Surrogate-model predictions

| crystal | symmetry | system | theory | result |
|---|---|---|---|---|
| θ-aluminum(III) oxide | C2/m | (Ba_Al + Mo_Al) complex | estimated HSE06 | binding energy (positive if they attract) (Ba_Al(-1) + Mo_Al(-1) → Ba_Al–Mo_Al(-2)) -0.16 eV |
| elemental silicon | - | (F_i + H_i) complex | ML-HSE06 | binding energy (positive if they attract) (between neutral defects) 2.07 eV |
| diamond-cubic Ge | Fd-3m | Te on Ge's site next to interstitial Fe | surrogate HSE06 | binding energy (positive if they attract) (Fermi level at mid-gap) -0.04 eV |
| gallium mononitride | - | (Be_Ga + Cu_i) complex | estimated HSE06 | binding energy (positive if they attract) (Be_Ga(-1) + Cu_i(+1) → Be_Ga–Cu_i(0)) 1.38 eV |
| 4H-carborundum | - | (N_C + S_Si) complex | ML-estimated HSE06 | binding energy (positive if they attract) (between neutral defects) 1.55 eV |
| rutile TiO2 | P42/mnm | C on O's site next to W on Ti's site | estimated HSE06 | binding energy (positive if they attract) (between neutral defects) 1.87 eV |
| gallium monoarsenide | - | (In_Ga + Li_Ga) complex | ML-HSE06 | binding energy (positive if they attract) (Fermi level at mid-gap) -0.02 eV |
| polar orthorhombic hafnium(IV) oxide | Pca21 | (Na_Hf + Nb_Hf) complex | estimated HSE06 | binding energy (positive if they attract) (Na_Hf(0) + Nb_Hf(+1) → Na_Hf–Nb_Hf(+1)) 0.36 eV |
| rutile GeO2 | P42/mnm | Ga on Ge's site next to interstitial O | ML-HSE06 | binding energy (positive if they attract) (Fermi level at the valence band's top) 0.85 eV |
| 2H-moly disulfide | - | (O_S + Se_S) complex | ML-HSE06 | binding energy (positive if they attract) (between neutral defects) 0.01 eV |
| A-type lanthanum sesquioxide | - | (Zr_La + Cr_i) complex | ML-predicted HSE06 | binding energy (positive if they attract) (Zr_La(+1) + Cr_i(+2) → Zr_La–Cr_i(+3)) 0.41 eV |
| beta-trisilicon tetranitride | - | (Ge_Si + Y_Si) complex | ML-predicted HSE06 | binding energy (positive if they attract) (Ge_Si(-2) + Y_Si(-1) → Ge_Si–Y_Si(-3)) -0.58 eV |